Estimated by a model fitted to DFT

* zinc-blende InP, complex of aluminum on the indium site and a gallium atom occupying a phosphorus site: estimated HSE06 (remark: shallow levels aren't counted) thermodynamic +4/+2 level above the valence band 0.06 eV
* 4H-SiC, nearest-neighbour pair of the Cl interstitial and the As-on-Si substitution: ML-HSE06 binding energy with the Fermi level at mid-gap -0.48 eV
* β-Ga2O3 (space group C2/m), Fe replacing a Ga atom next to Si replacing a Ga atom: ML-predicted HSE06 (remark: shallow levels aren't counted) ε(+2/+1) referenced to the valence band edge 0.39 eV
* CaF2, Y atom at an interstitial site in the +3 charge state, fluorite-type: surrogate r2SCAN long-range migration barrier 2.85 eV
* wurtzite AlN (space group P63mc), As_N-Ba_Al pair: surrogate HSE06 E_B (neutral) 0.9 eV
* cubic Y2O3 (space group Ia-3), carbon atom at an interstitial site beside zinc replacing an yttrium atom: estimated HSE06 (remark: shallow levels aren't counted) thermodynamic charge transition level (+1/0) from the valence band 3.28 eV
* HfO2 (space group P21/c), vacancy-mediated S_O (V_O partner) with charge -2, monoclinic: ML-r2SCAN diffusion barrier 3.41 eV
* cuprite Cu2O, +1 state of Cr_i: ML-HSE06 energy barrier for diffusion (excluding formation) 0.49 eV